monoclinic ZnLi₂SiTe₂Se₂ in No. 5 | ML-r2SCAN+rVV10 | electron effective mass: 0.5 m_e